Estimated by a model fitted to DFT

{"compound": "baddeleyite-type hafnium dioxide", "system": "O interstitial complexed with Fe in an interstitial position", "method": "estimated hybrid DFT (HSE06)", "association energy for Fermi energy at mid-gap (positive = bound) [eV]": 1.17}